Rough figures, taken from calculations and perturbed at random.

For the vacancy-W pair (V_Hf–W_Hf) in m-HfO₂ (remark: the host may rearrange around W_Hf–v_Hf(0); W_Hf–v_Hf can rearrange into a lower defect), the metastable (1−/0) level's depth below the conduction band minimum at the approximate hybrid DFT (HSE06) level of theory is 4.2 eV.
The table lists the approximate hybrid DFT (HSE06) metastable (2+/3+) level's depth below the conduction band minimum for C on N's site next to Ti on Al's site in wurtzite AlN (P63mc) as about 5.18 eV.
The approximate hybrid DFT (HSE06) metastable (2−/1−) level's depth below the conduction band minimum for a Si vacancy (V_Si) in zircon (ZrSiO₄) (remark: the host may rearrange around v_Si(-1); v_Si can rearrange into a lower defect) is 3.1 eV.
As for the Lu-C pair (Lu_Hf–C_O) in monoclinic HfO₂ (P2₁/c, #14), the metastable (3−/2−) level's depth below the conduction band minimum with approximate hybrid DFT (HSE06) comes out at about 2.5 eV.
Going by approximate hybrid DFT (HSE06), the metastable (0/1+) level's depth below the conduction band minimum for the Si-F pair (Si_Zr–F_O) in monoclinic ZrO₂ should be about 1.17 eV.
Density functional theory with approximate hybrid DFT (HSE06) puts the metastable (3+/4+) level's depth below the conduction band minimum for the O-O pair (Oᵢ–Oᵢ) in ordered Hf₀.₅Zr₀.₅O₂ (Pc, #7, atomically ordered alloy) (remark: the host may rearrange around O_i–O_i(+4); O_i–O_i(+4) may not be converged) at about 4.7 eV.
For the metastable (5+/6+) level's depth below the conduction band minimum of the H-N pair (Hᵢ–N_O) in rutile GeO₂ (remark: N_O–H_i(+6) can rearrange into a lower defect; N_O–H_i(+6) may not be converged; the host may rearrange around N_O–H_i(+6)), approximate hybrid DFT (HSE06) yields 3.73 eV.
If you need the metastable (1−/0) level's depth below the conduction band minimum for the O-O pair (Oᵢ–Oᵢ) in ordered Hf₀.₅Zr₀.₅O₂ (Pc, #7, atomically ordered alloy), approximate hybrid DFT (HSE06) gives 2.25 eV.
When the W-Si pair (W_Hf–Si_Hf) in ordered Hf₀.₅Zr₀.₅O₂ (Pc, #7, atomically ordered alloy) is treated with approximate hybrid DFT (HSE06), the metastable (2−/1−) level's depth below the conduction band minimum is about 0.59 eV.
Checked the approximate hybrid DFT (HSE06) metastable (3−/2−) level's depth below the conduction band minimum for the vacancy-P pair (V_Ge–P_Ge) in α-quartz GeO₂ (remark: P_Ge–v_Ge(-3) may not be converged; P_Ge–v_Ge can rearrange into a lower defect) and got 1.6 eV.
